Formula & Symmetry & Method & m_h* [m_0] \\
\hline
RbAsCl4 & P21/c & ML-r2SCAN+rVV10 & 4 \\